Calculated results with some random noise added

ordered Hf0.5Zr0.5O2 (space group Pc), F_O–W_Hf pair, ordered alloy phase
functional: approximate DFT-HSE06
(0/-1) acceptor level above the valence band: 4.23 eV

wurtzite AlN (space group P63mc), Hf_Al–S_N pair
functional: approximate DFT-HSE06
E_b for neutral pair from neutral constituents (energy cost of separating the pair): 1.13 eV

cubic Sc2O3 (space group Ia-3), Al on Sc's site next to F on O's site
functional: approximate DFT-HSE06
E_b for Al_Sc (q = 0) + F_O (q = -1) → (Al_Sc-F_O) (q = -1) (energy cost of separating the pair): 0.6 eV

Si3N4 (space group P63/m), Mg migration by the interstitial mechanism, β-phase, charge +2
functional: approximate DFT-r2SCAN
[0 0 1] migration barrier: 0.27 eV

Ge-I, C_Ge–Va_Ge pair
functional: approximate DFT-HSE06
(-2/-3) triple acceptor level above the valence band: 0.53 eV

baddeleyite-type HfO2, C_O–Mg_Hf pair
functional: approximate DFT-HSE06
E_b for C_O (q = +2) + Mg_Hf (q = -2) → (C_O-Mg_Hf) (q = 0) (energy cost of separating the pair): 1.96 eV

wurtzite GaN (space group P63mc), Ge on Ga's site next to a vacancy of Ga
functional: approximate DFT-HSE06
E_b for Fermi level at the conduction band minimum (energy cost of separating the pair): 1.37 eV

cubic Y2O3 (space group Ia-3), Y vacancy
functional: approximate DFT-HSE06
remark: the host may rearrange around v_Y(+2); the host may rearrange around v_Y(+1); a lower state of v_Y(+2) may be missing
(+2/+1) double donor level above the valence band: 0.55 eV

BN (space group F-43m), O on N's site next to a vacancy of N
functional: approximate DFT-HSE06
remark: O_N–v_N can rearrange into a lower defect; at or just beyond a band edge in HSE06
(+3/+2) triple donor level above the valence band: 0.12 eV

hexagonal La2O3, Ge_La–O_i pair
functional: approximate DFT-HSE06
(+2/+1) double donor level above the valence band: 0.89 eV

θ-Al2O3 (space group C2/m), F on O's site next to a vacancy of Al
functional: approximate DFT-HSE06
remark: v_Al(+2) can rearrange into a lower defect; the host may rearrange around v_Al(+2)
E_b for Fermi level at the valence band maximum (energy cost of separating the pair): 0 eV

4H-SiC, Cl_C–P_Si pair
functional: approximate DFT-HSE06
(+2/+1) double donor level above the valence band: 2.05 eV

β-Ga2O3, Al_Ga–In_Ga pair
functional: approximate DFT-HSE06
E_b for neutral pair from neutral constituents (energy cost of separating the pair): -0.26 eV

zinc-blende GaAs, Se_As–Sn_Ga pair
functional: approximate DFT-HSE06
E_b for Se_As (q = +1) + Sn_Ga (q = +1) + 2 e⁻ → (Se_As-Sn_Ga) (q = 0) (energy cost of separating the pair): 0.46 eV

alpha-quartz SiO2, Mg_Si–H_i pair
functional: approximate DFT-HSE06
remark: the host may rearrange around Mg_Si–H_i(+2); the host may rearrange around Mg_Si(+1); a lower state of Mg_Si(+1) may be missing
E_b for Mg_Si (q = +1) + H_i (q = +1) → (Mg_Si-H_i) (q = +2) (energy cost of separating the pair): 0.91 eV

diamond cubic Si (space group Fd-3m), Bi on Si's site next to Sb on Si's site
functional: approximate DFT-HSE06
E_b for Bi_Si (q = 0) + Sb_Si (q = +1) + e⁻ → (Bi_Si-Sb_Si) (q = 0) (energy cost of separating the pair): 0.22 eV

GaP (space group F-43m), Ar migration by the interstitial mechanism, zinc-blende, charge 0
functional: approximate DFT-r2SCAN
migration energy (E_m) for three-dimensional transport: 0.68 eV

zircon (ZrSiO4), Va_O–Va_Si pair
functional: approximate DFT-HSE06
remark: v_O–v_Si can rearrange into a lower defect; v_Si can rearrange into a lower defect
E_b for Va_O (q = +2) + Va_Si (q = -4) → (Va_O-Va_Si) (q = -2) (energy cost of separating the pair): 5.69 eV

C (space group Fd-3m), Al on C's site next to N on C's site
functional: approximate DFT-HSE06
E_b for Al_C (q = -1) + N_C (q = 0) → (Al_C-N_C) (q = -1) (energy cost of separating the pair): 1.65 eV

TiO2 (space group I41/amd), Ni hopping between interstitial positions, anatase, q=+2, unpaired electrons: 2
functional: approximate DFT-HSE06
migration energy (E_m) for three-dimensional transport: 0.33 eV

InP (space group F-43m), Al migration by the interstitial mechanism, zinc-blende, charge +1
functional: approximate DFT-r2SCAN
migration energy (E_m) for three-dimensional transport: 0.64 eV

ZrO2 (space group P21/c), Au migration by the interstitial mechanism, monoclinic, charge -1
functional: approximate DFT-HSE06
remark: The r2SCAN search in 96 sites also met a path whose top is at only about 1.3 eV
migration energy in the (1 0 0) plane: 1.21 eV

wurtzite ZnO (space group P63mc), Ag on Zn's site next to a vacancy of Zn
functional: approximate DFT-HSE06
E_b for Fermi level in the middle of the gap (energy cost of separating the pair): 0.44 eV

MgO (space group Fm-3m), Sn hopping between interstitial positions, rock-salt, q=+2
functional: approximate DFT-HSE06
migration energy (E_m) for three-dimensional transport: 1.56 eV